Surrogate-model predictions

[ML-r²SCAN+rVV10] MgPd(100) (Pm-3m) on top of BaSnF₆(10-10) (R-3) (remark: this method failed a lab check: work of separation): work of separation (WoS) = 1.57 J m-2
[ML-r²SCAN+rVV10] NiAl(110) on V-ended V2AlC(0001) (211 MAX structure) (remark: this method has passed no lab check, and failed one on pairs that react): interfacial cleavage energy = 4.42 J m-2
[ML-r²SCAN+rVV10] F-43m BeSe(111)A on R-3m Sb2Te3(0001): work of separation (WoS) = 0.3 J m-2
[ML-r²SCAN+rVV10] HfRu(110) (Pm-3m) on top of Mg(0001) (P6₃/mmc): work of separation (WoS) = 2.44 J m-2
[ML-r²SCAN+rVV10] CuS(0001) (P6₃/mmc) on top of Bi₂O₂Se(112) (I4/mmm) (remark: this method failed a lab check: work of separation): work of separation (WoS) = 0.81 J m-2
[ML-r²SCAN+rVV10] HoTe(100) (Fm-3m) on top of Te(10-10) (P3₁21) (remark: this method failed a lab check: work of separation): work of separation (WoS) = 0.75 J m-2
[ML-r²SCAN+rVV10] Ca(111) (Fm-3m) on top of MgGeN₂(100) (Pna2₁) (remark: this method failed a lab check: work of separation): work of separation (WoS) = 2.27 J m-2
[ML-r²SCAN+rVV10] Rh₂P(110) (Fm-3m) on top of HgCdTe₂(100) (P-4m2) [zincblende (110)] (remark: this method failed a lab check: work of separation): work of separation (WoS) = 1.48 J m-2